Properties predicted by machine learning for possibly hypothetical materials.

Q: What does ML-r²SCAN give for the neutral Ca vacancy (VCa) in Ca2La2Ge [C2/c, #15] (Ca-rich)?
A: The defect formation enthalpy ΔHf is 1.09 eV.

Task: estimate the ML-HSE06 + SOC result for the InAlAs (In content 56.25%)–In0.25Ga0.75As0.375Sb0.625 heterointerface, pseudomorphic on InP(001) (remark: this method failed a lab check).
Answer: CBM of the second layer relative to the first layer 0.01 eV

Task: estimate the ML-r2SCANh result for YbP5O14 [C2/c, #15].
Answer: ε_inf 2.46

Q: What does ML-GGA-PBEsol give for LaNiAg2 [Cmcm]?
A: The shear modulus G is 26.7 GPa.

Q: What does ML-r2SCAN+rVV10 with HSE06 band edges give for GdGaO3(100) with a CaTiO3(010) overlayer (remark: 4f levels left out)?
A: The VBM of the film relative to the substrate is 0.39 eV.

Q: What does ML-r2SCAN with hybrid band edges give for the AlGaAs2–amorphous Mg0.8Ba0.2O interface (remark: a learned potential made the glass; this method failed a lab check)?
A: The conduction-edge offset (insulator relative to the semiconductor) is 0.96 eV.

Task: estimate the ML-r2SCAN+rVV10 with HSE06 band edges result for Pm-3m ScPt(110) on P-4m2 Si3Ge(112) [diamond structure (110)] (remark: this method failed a lab check).
Answer: ΦBn 0.37 eV

Q: What does ML-HSE give for amorphous Ga7Sb3Te69S21 (remark: a learned potential made the glass)?
A: The estimated electronic band gap ignoring tail states is 1.27 eV.